Estimated by a model fitted to DFT

| Formula | Case | Theory | Fixed-charge binding energy for Mg_C(0) + O_i(0) → Mg_C–O_i(0) [eV] |
|---|---|---|---|
| 4H-SiC | Mg at a site normally held by C in the first coordination shell of the O_i defect | ML-estimated HSE06 | 2.14 |